Surrogate-model predictions

wurtzite GaN, Cl_N–B_Ga pair; ML-estimated HSE (remark: shallow levels aren't counted); transition level above valence band (+2/0) 2.94 eV
A-La2O3, Sc_La–In_La pair; ML-predicted HSE (remark: shallow levels aren't counted); transition level above valence band (+1/0) 0.6 eV
rhombohedral LaAlO3 [R-3c], N on O's site next to interstitial vanadium (V, which isn't a vacancy); ML-predicted HSE (remark: shallow levels aren't counted); transition level above valence band (-1/-2) 5.21 eV
orthorhombic YF3 [#62], interstitial hafnium (Hf_i) diffusion, 4+ charge state; surrogate HSE; migration barrier 2.4 eV
rutile GeO2 [#136], Be_i–Al_Ge pair; ML-estimated HSE; binding energy (positive if they attract) (Fermi level at the valence band's top) 0.84 eV
zinc-blende GaP, Sc_Ga–Mg_Ga pair; ML-estimated HSE; binding energy (positive if they attract) (Mg_Ga(-1) + Sc_Ga(0) → Mg_Ga–Sc_Ga(-1)) 0.01 eV
HfZrO4 [Pc], Na on Hf's site next to Ta on Hf's site, an ordered alloy; estimated HSE; binding energy (positive if they attract) (Na_Hf(-3) + Ta_Hf(0) → Na_Hf–Ta_Hf(-3)) 0.12 eV
o-HfO2 [#29], P_Hf–As_Hf pair; surrogate HSE (remark: shallow levels aren't counted); transition level below conduction band (-2/-4) 1.14 eV
quartz (SiO2) [#154], Li_Si–C_Si pair; ML-estimated HSE; binding energy (positive if they attract) (C_Si(0) + Li_Si(-1) → C_Si–Li_Si(-1)) 1.38 eV
4H-SiC [P63mc], Ge on Si's site next to Te on C's site; ML-estimated HSE; binding energy (positive if they attract) (between neutral defects) -0.04 eV
c-BN, Ni_i–O_N pair; ML-predicted HSE; binding energy (positive if they attract) (O_N(-1) + Ni_i(0) → O_N–Ni_i(-1)) 2.8 eV
tetragonal SrTiO3 [#140], S_O–S_O pair; ML-estimated HSE; binding energy (positive if they attract) (S_O(0) + S_O(0) → S_O–S_O(0)) 0.02 eV
zinc-blende SiGe, H_i–S_Si pair, modeled as an ordered alloy; surrogate HSE (remark: shallow levels aren't counted); transition level above valence band (+1/0) 0.86 eV
zinc-blende GaAs [F-43m], F on As's site next to Hf on Ga's site; surrogate HSE (remark: shallow levels aren't counted); transition level above valence band (+1/-1) 0.91 eV
alpha-Al2O3 [#167], Li_Al–C_O pair; ML-estimated HSE; binding energy (positive if they attract) (C_O(+3) + Li_Al(-2) → C_O–Li_Al(+1)) 3.62 eV
rhombohedral LiTaO3 [#161], interstitial bromine (Br_i) diffusion, 1- charge state; ML-predicted HSE; migration barrier 1.24 eV
2H-WS2 [P63/mmc], W on S's site next to interstitial Cu; ML-HSE (remark: shallow levels aren't counted); transition level above valence band (0/-1) 1.32 eV
diamond cubic Si [Fd-3m], Pt on Si's site next to interstitial K; estimated HSE (remark: shallow levels aren't counted); transition level above valence band (0/-1) 0.95 eV
beta-Si3N4 [P63/m], Te on N's site next to Ti on Si's site; ML-predicted HSE; binding energy (positive if they attract) (between neutral defects) 2.68 eV
monoclinic ZrO2 [P21/c], Mn on Zr's site next to N on O's site; surrogate HSE (remark: shallow levels aren't counted); transition level above valence band (+3/+2) 1.41 eV
beta-Ga2O3 [C2/m], Y on Ga's site next to interstitial O; ML-predicted HSE; binding energy (positive if they attract) (Y_Ga(0) + O_i(+1) → Y_Ga–O_i(+1)) 0.37 eV
C [#227], V_C–B_C pair; ML-predicted HSE; binding energy (positive if they attract) (B_C(-1) + v_C(-1) → B_C–v_C(-2)) 1.28 eV
fcc Cu [#225], vacancy-mediated vanadium diffusion on the copper sublattice; ML-r²SCAN; migration barrier 0.74 eV
bixbyite In2O3 [#206], Se_O–N_O pair; estimated HSE; binding energy (positive if they attract) (N_O(-1) + Se_O(0) → N_O–Se_O(-1)) 0.18 eV